crystal	space group	case	theory	remark	result
triclinic niobia	P-1	-	ML-DFT (r2SCAN)	-	formation energy -2.87 eV per atom
Ba3Cu2Sc2O5S2	I4/mmm	Na on Ba's site	ML-hybrid DFT (HSE06)	further charges may be stable	transition level above valence band (0/-1) 0.07 eV